# Machine-learning estimates for materials that may not exist (not simulated directly)

According to ML-HSE06, K3ScF6 (P21/c) has an estimated band gap of 9.22 eV. According to ML-HSE06, Rb<sub>2</sub>Na(SeO<sub>3</sub>)<sub>2</sub> (R-3m, #166) has an estimated band gap of 0.06 eV. According to ML-HSE06, Sr2CuH5 (Ama2) has an estimated band gap of 2.76 eV. According to ML-HSE06, Na<sub>3</sub>Ni<sub>2</sub>Ta<sub>3</sub>Si<sub>14</sub> (R-3m, #166) has an estimated band gap of 0.00 eV. At the ML-HSE06 level, KPu(AsO<sub>4</sub>)<sub>2</sub> (P-3, #147) shows an estimated band gap of 2.95 eV. According to ML-HSE06, RbMgBrO4 (P21) has an estimated band gap of 5.67 eV. At the ML-HSE06 level, Y<sub>2</sub>Ge<sub>3</sub>O<sub>9</sub> (P6<sub>3</sub>/mcm, #193) shows an estimated band gap of 5.18 eV. According to ML-HSE06, Ra6Y6Pb4Se9I2O9 (C2/m) has an estimated band gap of 2.31 eV. At the ML-HSE06 level, LuAlTeO<sub>6</sub> (P-31c, #163) shows an estimated band gap of 5.51 eV. At the ML-HSE06 level, KAg<sub>2</sub>VO<sub>4</sub> (I4/mcm, #140) shows an estimated band gap of 2.93 eV. At the ML-HSE06 level, KH<sub>4</sub>S<sub>4</sub>I<sub>6</sub>Br<sub>2</sub> (Cc, #9) shows an estimated band gap of 1.58 eV. At the ML-HSE06 level, MgCo<sub>3</sub>MnO<sub>8</sub> (C2, #5) shows an estimated band gap of 2.72 eV. At the ML-GW (G0W0 from r2SCAN) level, ZnIn<sub>3</sub>Ga<sub>6</sub>Te<sub>5</sub>Ru<sub>5</sub> (Pmn2<sub>1</sub>, #31) shows an estimated band gap of 0.58 eV. According to ML-HSE06, Al<sub>72</sub>PO<sub>72</sub>N<sub>23</sub> (P3m1, #156) has an estimated band gap of 4.29 eV. According to ML-HSE06 with spin-orbit coupling, KLiGeF6 (P312) has an estimated band gap of 9.11 eV. At the ML-HSE06 level, CdSrCa<sub>2</sub>S<sub>4</sub> (Imma, #74) shows an estimated band gap of 3.14 eV.